Machine-learning estimates, not calculations

When a Mg(Hf)-Na(i) pair in ferroelectric orthorhombic hafnium oxide is calculated with ML-estimated HSE06 (remark: shallow levels aren't counted), the transition level above valence band (+1/-1) is 0.96 eV. We ran ML-predicted HSE06 on a S(O)-Sr(Al) pair in theta-alumina and found that its binding energy (positive if they attract) (S_O(0) + Sr_Al(-1) → S_O–Sr_Al(-1)) is 0.22 eV. When a Be(Si)-Sc(C) pair in 4H-silicon carbide is calculated with ML-estimated HSE06 (remark: shallow levels aren't counted), the transition level above valence band (-1/-2) is 2.37 eV.